Estimated by a model fitted to DFT

cubic LaMg (111)/tetragonal Zr<sub>2</sub>Si (001) junction / ML-estimated r2SCAN+rVV10 / work of separation 2.43 J/m²
cubic LaMg (110)/trigonal La<sub>2</sub>O<sub>3</sub> (0001) junction / ML-estimated r2SCAN+rVV10 (remark: this method failed a lab check: work of separation) / work of separation 1.08 J/m²
γ′-Cu<sub>3</sub>Al (001)/SiO<sub>2</sub> (100) (P4<sub>1</sub>2<sub>1</sub>2) junction / ML-estimated r2SCAN+rVV10 (remark: this method failed a lab check: work of separation) / work of separation 2.17 J/m²
Cmcm BaZnOS(001) on R-3m Bi2Te3(0001) / ML-estimated r2SCAN+rVV10 / work of separation 0.29 J/m²
orthorhombic Fe<sub>3</sub>Al<sub>2</sub>Si<sub>4</sub> (001)/monoclinic Pt<sub>6</sub>Si<sub>5</sub> (001) junction / ML-estimated r2SCAN+rVV10 / work of separation 3.67 J/m²
Pm-3m MgAg(110) on 4H SiC(10-10) / ML-estimated r2SCAN+rVV10 (remark: this method failed a lab check: work of separation) / work of separation 2.4 J/m²
P42/mnm TiO2(100) on P-3m1 SrMg2Bi2(10-11) / ML-estimated r2SCAN+rVV10 / work of separation 0.71 J/m²
L12 NbIr<sub>3</sub> (100)/orthorhombic InS (100) junction / ML-estimated r2SCAN+rVV10 (remark: this method failed a lab check: work of separation) / work of separation 2.55 J/m²